ML-HSE06+SOC predicts that AlAs0.5625Sb0.4375/In0.125Ga0.875Sb on In0.8125Ga0.1875As(001) (remark: this method failed a lab check) has a conduction band offset of In$_{0.125}$Ga$_{0.875}$Sb with respect to AlAs$_{0.5625}$Sb$_{0.4375}$ of -0.06 eV. ML-r2SCAN predicts that Ba$_{4}$La$_{3}$ScF$_{20}$ in Immm, no. 71 (evaluated at temperature T = 300 K) has a lattice thermal conductivity κ$_{pure}$ of isotopically pure material of 1.25 W/m-K. ML-r²SCAN+rVV10 with HSE06 band edges gives the Cu$_{3}$TaS$_{4}$(100)/orthorhombic SrZrO$_{3}$(010) heterojunction a valence band offset of Cu$_{3}$TaS$_{4}$ with respect to SrZrO$_{3}$ of 0.74 eV. ML-r²SCAN with HSE06's shift predicts that ZrO$_{2}$–Ta$_{2}$O$_{5}$–Nb$_{2}$O$_{5}$ glass (79.5 mol% ZrO$_{2}$, 10.8 mol% Ta$_{2}$O$_{5}$, 9.6 mol% Nb$_{2}$O$_{5}$) (remark: a learned potential made the glass; this method failed a lab check) has a predicted E$_{g}$ (Tauc) of 4.51 eV. ML-r2SCAN predicts that CuTeOs$_{3}$Pd$_{3}$ in P$\bar{6}$, no. 174 has a ΔE$_{f}$ of 0.12 eV atom⁻¹. ML-r²SCAN with HSE06's shift gives B$_{2}$O$_{3}$–Al$_{2}$O$_{3}$–SiO$_{2}$ glass (29.7 mol% B$_{2}$O$_{3}$, 26.6 mol% Al$_{2}$O$_{3}$, 43.8 mol% SiO$_{2}$) (remark: a learned potential made the glass; this method failed a lab check) a predicted E$_{g}$ (Tauc) of 6.96 eV. ML-r²SCANh gives Ca10As2S7 in C2/m a static k value of 13.2. ML-r2SCAN gives a film of W$_{3}$Ba on Al$_{2}$O$_{3}$ (remark: a learned potential made the glass) an unrelaxed W$_{sep}$ of 1.78 J/m2.